ML estimates for possibly hypothetical materials

Task: estimate the ML-r2SCAN result for ZnTa3S6 (P-3).
Answer: reflectivity (550 nm) 32.0 %

Q: What does ML-r2SCAN give for ScNi4P3 (Pnma)?
A: The reflectivity (550 nm) is 46.1 %.

Q: What does ML-r2SCAN give for Mo2RhSi (Immm)?
A: The reflectivity (550 nm) is 57.8 %.

Q: What does ML-r2SCAN give for Hf12Zr4Ti5Nb15Ga4 (R3m)?
A: The reflectivity (550 nm) is 57.8 %.

Task: estimate the ML-r2SCAN result for NiCu2Al4 (I4/mmm).
Answer: reflectivity (550 nm) 61.0 %

Q: What does ML-r2SCAN give for NbV3InS5 (Imma)?
A: The reflectivity (550 nm) is 40.9 %.

Task: estimate the ML-r2SCAN result for Zr2ScAlPd4 (P3m1).
Answer: reflectivity (550 nm) 40.6 %

Task: estimate the ML-r2SCAN result for LaRhAuIn2 (P4/nmm).
Answer: reflectivity (550 nm) 55.6 %

Q: What does ML-r2SCAN give for MgRhZn4 (P6/mmm)?
A: The reflectivity (550 nm) is 54.5 %.

Q: What does ML-r2SCAN give for Ca4PtAg12 (Im-3m)?
A: The reflectivity (550 nm) is 74.4 %.

Q: What does ML-r2SCAN give for LaAu2In (Fm-3m)?
A: The reflectivity (550 nm) is 65.8 %.

Q: What does ML-r2SCAN give for CaVAl5 (P4/mmm)?
A: The reflectivity (550 nm) is 56.5 %.

Q: What does ML-r2SCAN give for YLa2Al3 (P4/mmm)?
A: The reflectivity (550 nm) is 61.5 %.

Q: What does ML-r2SCAN give for BaAu11Ge (C2/m)?
A: The reflectivity (550 nm) is 62.1 %.

Task: estimate the ML-r2SCAN result for Ca4Zn6PdRh (P-4m2).
Answer: reflectivity (550 nm) 64.4 %

Task: estimate the ML-r2SCAN result for AlB2-type HoB2.
Answer: reflectivity (550 nm) 35.9 %

Q: What does ML-r2SCAN give for PrMgGe (P6_3mc)?
A: The reflectivity (550 nm) is 45.3 %.

Q: What does ML-r2SCAN give for PtTi2Se6 (C2/m)?
A: The reflectivity (550 nm) is 36.9 %.

Q: What does ML-r2SCAN give for SrIn2Ag12S12 (P63/mmc)?
A: The reflectivity (550 nm) is 21.0 %.

Task: estimate the ML-r2SCAN result for Ir6Zn2Al (C2/m).
Answer: reflectivity (550 nm) 64.0 %

Task: estimate the ML-r2SCAN result for Ca2Au3Ga (Cm).
Answer: reflectivity (550 nm) 55.3 %

Task: estimate the ML-r2SCAN result for NbV4P2 (C2/m).
Answer: reflectivity (550 nm) 56.3 %

Q: What does ML-r2SCAN give for La4Gd4ZnFeSi6 (P4/mmm)?
A: The reflectivity (550 nm) is 48.3 %.

Task: estimate the ML-r2SCAN result for La2Pt3Ga4Sn (P-4m2).
Answer: reflectivity (550 nm) 52.8 %

Q: What does ML-r2SCAN give for Sc3Zn2Si4 (C2/m)?
A: The reflectivity (550 nm) is 52.4 %.

Task: estimate the ML-r2SCAN result for Pd5AuSn4 (Immm).
Answer: reflectivity (550 nm) 60.1 %

Q: What does ML-r2SCAN give for Y4Au3Ga (Pmm2)?
A: The reflectivity (550 nm) is 55.6 %.

Task: estimate the ML-r2SCAN result for ZrVCo (Cmcm).
Answer: reflectivity (550 nm) 59.0 %

Q: What does ML-r2SCAN give for BaRh2SnSi (P4/nmm)?
A: The reflectivity (550 nm) is 49.8 %.

Q: What does ML-r2SCAN give for La2Al5Ag2As5 (P4/mmm)?
A: The reflectivity (550 nm) is 41.7 %.

Task: estimate the ML-r2SCAN result for ordered Mg0.5Zn2.5Au2 (C2/m).
Answer: reflectivity (550 nm) 75.7 %

Q: What does ML-r2SCAN+rVV10 give for Y4AsTeSe2 (P2/m)?
A: The reflectivity (550 nm) is 18.0 %.